The following values are all machine-learning estimates of the named functional's results, rather than calculations or measurements. Some random noise has been added.

For an interstitial Pd atom neighboring C at the Si position (Pd_i–C_Si) in zinc-blende Si0.5Ge0.5 (modeled as an ordered alloy), we find the ML-DFT-HSE06 association energy (neutral defects, positive means attraction) to be 0.3 eV.
Applied to an extra C atom between lattice sites attached to the GaV cluster in diamond cubic Si (Fd-3m), ML-DFT-HSE06 gives the attachment energy (one extra neutral interstitial joining a neutral cluster, positive if bound) as about 6.04 eV.
The short answer is that the ML-DFT-HSE06 binding energy of the complex for neutral defects (positive means attraction) for Cr_i-Ca_Ge in zinc-blende Si0.5Ge0.5 (F-43m, an ordered alloy) is 2.0 eV.
In the ML-DFT-HSE06 description of Fe on the Si site adjacent to Pd in an interstitial position in zinc-blende SiGe (an ordered alloy), the binding energy (positive if they attract) (between neutral defects) is 1.84 eV.
The predicted association energy (neutral defects, energy released on pairing) for a pair made of C at the Si position and Cr at the Ge position in zinc-blende Si0.5Ge0.5 (modeled as an ordered alloy), using ML-DFT-HSE06, is 1.1 eV.
In this work, the complex binding energy for neutral pair from neutral constituents (energy released on pairing) for Ca on Ge's site next to interstitial Ta in diamond-cubic Ge (Fd-3m) at the ML-DFT-HSE06 level is 2.2 eV.
The ML-DFT-HSE06 prediction for the total binding energy (energy released on assembling the neutral cluster from isolated neutral defects) of the dopant-decorated vacancy AlC3V in diamond-cubic germanium is about 0.3 eV.
